Machine-learning estimates (not first-principles results)

Compound; Space group; Case; Theory; Remark; E(+/0) - E_VBM [eV]
C20H24BrNO3; P1; O_i center; ML-r²SCAN with HSE06 band edges; further charges may be stable; 0.45
ZnBe2Se3; Cc; Er on Zn's site; ML-hybrid DFT (HSE06); "further charges may be stable; 4f levels left out"; 2.95
As1 Li1 O3; R3c; O_i center; ML-DD-RSH-CAM; further charges may be stable; 2.50
Se4 Sn1 Zn2; I-4; v_Se center; ML-hybrid DFT (HSE06); further charges may be stable; 0.37